Estimates from a network trained on simulations for known or invented materials

Within ML-PBEsol, Ti2V3Ge4AsO22 [C2/c] (remark: without LO-TO splitting) is found to have a highest zone-center phonon of 1000 cm⁻¹. Within ML-r²SCAN+rVV10, Sr2ZnNP [P2_1/m] (remark: without LO-TO splitting) is found to have a highest zone-center phonon of 574 cm⁻¹. Within ML-r2SCAN, Sr3Ca3PrMgAs [P2/m] (remark: without LO-TO splitting) is found to have a highest zone-center phonon of 199 cm⁻¹. ordered Mg0.2Hg0.4Cd0.4Se [I-4m2] was studied in ML-r²SCAN+rVV10 (remark: without LO-TO splitting), where its highest zone-center phonon equals 298 cm⁻¹. Li5NbO5 [C2/c] was studied in ML-r2SCAN (remark: without LO-TO splitting), where its highest zone-center phonon equals 808 cm⁻¹. Within ML-r²SCAN+rVV10, Sr3Ga2P4 [C2/c] (remark: without LO-TO splitting) is found to have a highest zone-center phonon of 344 cm⁻¹. CaCoF4 [I4_1/a] was studied in ML-r²SCAN+U (remark: without LO-TO splitting), where its highest zone-center phonon equals 460 cm⁻¹. Within ML-r2SCAN, AgO2 [Cccm] (remark: without LO-TO splitting) is found to have a highest zone-center phonon of 1007 cm⁻¹. Within ML-r²SCAN+rVV10, In2Ga3P5 [C2/m] (remark: without LO-TO splitting) is found to have a highest zone-center phonon of 387 cm⁻¹. Tl3BiO3 [P2_1/m] was studied in ML-r²SCAN+rVV10 (remark: without LO-TO splitting), where its highest zone-center phonon equals 485 cm⁻¹. Within ML-r²SCAN+U, CuGeO3 [Pbam] (remark: without LO-TO splitting) is found to have a highest zone-center phonon of 850 cm⁻¹. TlFeSbF6 [P1] was studied in ML-r²SCAN+U+rVV10 (remark: without LO-TO splitting), where its highest zone-center phonon equals 509 cm⁻¹. CaAl4O7 [Pmn2_1] was studied in ML-r2SCAN (remark: without LO-TO splitting), where its highest zone-center phonon equals 967 cm⁻¹. CaMgO2 [Pnma] was studied in ML-r2SCAN (remark: without LO-TO splitting), where its highest zone-center phonon equals 662 cm⁻¹. Within ML-r²SCAN+U, LiNi3Ag2O6 [P4/mmm] (remark: without LO-TO splitting) is found to have a highest zone-center phonon of 618 cm⁻¹. Within ML-r2SCAN, Sm3WO6(BiO3) [P1] (remark: without LO-TO splitting) is found to have a highest zone-center phonon of 857 cm⁻¹. LiAcOBr2 [P4/nmm] was studied in ML-r2SCAN (remark: without LO-TO splitting), where its highest zone-center phonon equals 534 cm⁻¹. Within ML-r2SCAN, LaMgAsO [R-3m] (remark: without LO-TO splitting) is found to have a highest zone-center phonon of 433 cm⁻¹. NaMg2U4S2O14 [P2_1/c] was studied in ML-r2SCAN (remark: without LO-TO splitting), where its highest zone-center phonon equals 919 cm⁻¹. Ag2GeTe2Se [Cmc2_1] was studied in ML-r²SCAN+rVV10 (remark: without LO-TO splitting), where its highest zone-center phonon equals 248 cm⁻¹. Within ML-r²SCAN+U+rVV10, Fr3Mo2Cl9 [Cccm] (remark: without LO-TO splitting) is found to have a highest zone-center phonon of 325 cm⁻¹. V2Ga4CuGeO12 [R3m] was studied in ML-r²SCAN+U (remark: without LO-TO splitting), where its highest zone-center phonon equals 775 cm⁻¹. Within ML-r2SCAN, GdN [Pm-3m] (remark: without LO-TO splitting) is found to have a highest zone-center phonon of 167 cm⁻¹. Ba2W3I10O30 [I-4] was studied in ML-r2SCAN (remark: without LO-TO splitting), where its highest zone-center phonon equals 897 cm⁻¹. BaPo2O2(BO3)2 [P1] was studied in ML-r²SCAN+rVV10 (remark: without LO-TO splitting), where its highest zone-center phonon equals 1323 cm⁻¹. Mn10CrAgTe4S8 [P1] was studied in ML-r2SCAN (remark: without LO-TO splitting), where its highest zone-center phonon equals 330 cm⁻¹. Within ML-r²SCAN+rVV10, Tl3GdBr6 [C2] (remark: without LO-TO splitting) is found to have a highest zone-center phonon of 169 cm⁻¹. Within ML-HSE06, HgTi3O7 [Cc] (remark: without LO-TO splitting) is found to have a highest zone-center phonon of 878 cm⁻¹. LiCu4FeO8 [F-43m] was studied in ML-r²SCAN+U (remark: without LO-TO splitting), where its highest zone-center phonon equals 643 cm⁻¹. Within ML-r2SCAN, C4H10N2S [P21/c] (remark: without LO-TO splitting) is found to have a highest zone-center phonon of 3369 cm⁻¹. Within ML-r2SCAN, Sr5CuNiRhO10 [P4nc] (remark: without LO-TO splitting) is found to have a highest zone-center phonon of 664 cm⁻¹. AlF3 [P4_12_12] was studied in ML-r2SCAN (remark: without LO-TO splitting), where its highest zone-center phonon equals 732 cm⁻¹.